Calculated results with some random noise added

According to approximate DFT-HSE06, K migration by the interstitial mechanism in AlAs [F-43m] (zinc-blende, charge +1) has a migration barrier for 3D percolation of 1.34 eV.